Estimated by a model fitted to DFT

The (Li$_{Hf}$–Na$_{Hf}$) defect complex in polar orthorhombic HfO$_2$ (Pca2$_1$) was studied in surrogate hybrid DFT (HSE06), where its binding energy of the complex (Li$_{Hf}$[0] + Na$_{Hf}$[-] → (Li$_{Hf}$–Na$_{Hf}$)[-], positive if bound) equals 1.51 eV.